formula  space group  system  theory  remark  result
a-SiO₂/(Cs,Li)O_x/a-HfO₂ (Cs:Li = 75:25 in the interlayer)  -  -  ML-r²SCAN  a learned potential made the glass; this method failed a lab check; the HfO2 is largely crystalline  threshold-voltage change (ΔV_TH) -2.05 V
germanium-antimony-tellurium-sulfur glass (13 at.% Ge, 25 at.% Sb, 59 at.% Te and 3 at.% S)  -  -  an ML model of a learned potential  -  ρ_mass 5.7 g/cm³
Ir₂Ni  R3̄m  -  ML-r²SCAN  -  predicted band gap E_g 0.0 eV
Rb₆I₅Br  C2/m  (100) surface  ML-r2SCAN+rVV10  -  valence band maximum below the vacuum level 5.8 eV
In₀.₆₂₅Al₀.₀₆₂₅Ga₀.₃₁₂₅P/In₀.₈₁₂₅Ga₀.₁₈₇₅As₀.₃₇₅P₀.₆₂₅ heterojunction grown on InP(001)  -  -  ML-HSE06+SOC  this method failed a lab check  conduction band offset ΔE_c (positive if lower in In₀.₆₂₅Al₀.₀₆₂₅Ga₀.₃₁₂₅P) -0.3 eV
TaBiCa₂O₆  P2₁/m  (110) surface  ML-r²SCAN  -  surface energy γ 0.8 J/m2
Ir₂Fe₂GaNb₃  I4/mmm  -  ML-r²SCAN  -  bulk modulus B_0 212 GPa
Zr₂HfO₆  Pbcn  -  ML-r2SCAN+rVV10  -  heat of formation -3.8 eV per atom
germanium-silicon-arsenic glass (6 at.% Ge, 20 at.% Si and 74 at.% As)  -  -  ML-HSE06  a learned potential made the glass  predicted energy gap excluding band tails 1.8 eV
cobalt triarsenide  Im3̄  Hᵢ  ML-r2SCAN with HSE06 band edges  further charges may be stable  acceptor ionization energy (0/-) 0.2 eV
Sn-terminated Ti₂SnC(0001) (211 MAX structure)/CoAl(110) interface  -  -  ML-r2SCAN+rVV10  this method failed a lab check  W_sep 2.7 J/m2
In₂O₃(0001) (corundum structure)/Al(111) interface  -  -  ML-r2SCAN+rVV10 with HSE06 band edges  -  electron barrier height -0.7 eV